compound & space group & method & maximum k_t² [%] \\
\hline
LaMn2AuTe2O12 & P1, triclinic & ML-r²SCAN+U and HSE06 & 3.1 \\
CdIn$_{2}$CuBiS$_{6}$ & #8 & ML-r²SCAN & 6.7 \\
Na$_{2}$AlBO$_{4}$ & #82 & ML-r²SCAN & 3.6 \\
NaMg$_{2}$AlS$_{4}$ & #31 & ML-r²SCAN+rVV10 and r²SCAN & 4.3 \\
SrNiTeO6 & P312 & ML-r²SCAN+U & 0.5 \\
LaThF$_{7}$ & #4 & ML-r²SCAN & 2.9 \\
AsAuSeS3 & P-6m2 & ML-r²SCAN+rVV10 and r²SCAN & 0.2 \\
BiGaO$_{2}$Se & #99 & ML-r²SCAN & 9.8 \\
Sm$_{3}$MnAsS$_{7}$ & #173 & ML-r²SCAN and HSE06 & 12.1 \\
Na$_{3}$MoO$_{3}$N & #31 & ML-r²SCAN & 18.5 \\
LiGaSn & F-43m & ML-r²SCAN & 0.4 \\
K$_{3}$Na$_{9}$Re$_{4}$S$_{12}$N$_{4}$ & #1 & ML-r²SCAN & 0.8 \\
RaBi$_{3}$Fe$_{3}$TiO$_{12}$ & #146 & ML-r²SCAN+U and HSE06 & 34.4 \\
Zn$_{2}$SiGeP$_{4}$ & #82 & ML-r²SCAN & 0.0 \\
Li$_{5}$In$_{4}$S$_{7}$IBr$_{2}$ & #109 & ML-r²SCAN & 0.9 \\
CaNi$_{3}$O$_{4}$ & #40 & ML-PBEsol+U & 0.1 \\
AgLa5S8 & P-42m & ML-r²SCAN & 0.9 \\
Rb$_{2}$Bi$_{2}$SeSCl$_{4}$O$_{8}$ & #9 & ML-r²SCAN & 5.0 \\
LiH2PO4 & Pna21 & ML-r²SCAN & 3.0 \\
Hg$_{2}$CaSe$_{2}$S & #36 & ML-r²SCAN+rVV10 and r²SCAN & 2.6 \\
K$_{2}$GaBO$_{4}$ & #82 & ML-r²SCAN & 1.0 \\
Ag$_{3}$In$_{2}$AlSe$_{6}$ & #5 & ML-r²SCAN+rVV10 and r²SCAN & 1.3 \\
NaScBiPSe$_{4}$ & #33 & ML-r²SCAN & 2.5 \\
Na$_{6}$AuS$_{2}$I$_{3}$ & #3 & ML-r²SCAN & 0.4 \\